Neural-network predictions (not calculations)

## GeO$_{4}$Zr (space group Cmmm), neutral Zr monovacancy (V$_{Zr}$), Zr-rich regime
ML-r2SCAN results
defect formation energy: 15.74 eV